Estimated by a model fitted to DFT

rhombohedral Ti8C5(01-12) on a L10 NbIr(110) substrate; ML-r²SCAN+rVV10; work of interfacial separation: 4.25 J/m^2
P213 PdGa(100) on Fm-3m BaO(100); ML-r²SCAN+rVV10 (remark: this method failed a lab check: work of separation); work of interfacial separation: 0.89 J/m^2
rhombohedral As(0001) on a monoclinic PrCuS2(001) substrate; ML-r²SCAN+rVV10 (remark: this method failed a lab check: work of separation); work of interfacial separation: 0.41 J/m^2
P21/m ZrSe3(001) on P4/nmm CaHCl(001); ML-r²SCAN+rVV10; work of interfacial separation: 0.24 J/m^2
tetragonal CdZnTe2(001) [zincblende (100)] on a hexagonal BN(0001) substrate; ML-r²SCAN+rVV10; work of interfacial separation: 0.25 J/m^2
hexagonal Pd2Si(11-21) on a tetragonal Mo5Si3(110) substrate; ML-r²SCAN+rVV10; work of interfacial separation: 3.65 J/m^2
cubic Fe(110) on a cubic VH2(110) substrate; ML-r²SCAN+rVV10; work of interfacial separation: 4.02 J/m^2
Fm-3m Au(110) on Pm-3m BaSnO3(100); ML-r²SCAN+rVV10 (remark: this method failed a lab check: work of separation); work of interfacial separation: 1.17 J/m^2